Within ML-r²SCAN, tetragonal Mn4Ga8FeCu3 (P-42m, tetragonal) is found to have a shear modulus of 53 GPa.
hexagonal RaGeSi3O9 (P-6c2, hexagonal) was studied in ML-r2SCAN+rVV10, where its shear modulus equals 69 GPa.
Within ML-r2SCAN+rVV10, trigonal PbHfSnO6 (P-3m1, trigonal) is found to have a shear modulus of 79 GPa.
Within ML-r²SCAN, monoclinic Ra4Dy2O7 (P2_1/c, monoclinic) is found to have a shear modulus of 31.6 GPa.